Neural-network predictions for possibly hypothetical materials (not first-principles results).

When TmLu3Al8 (R3m) is calculated with ML-r2SCAN (remark: 4f levels left out), the estimated band gap Eg is 0.0 eV.
We ran ML-r2SCAN on Ti2NiP2 (P63/mmc) and found that its estimated band gap Eg is 0.0 eV.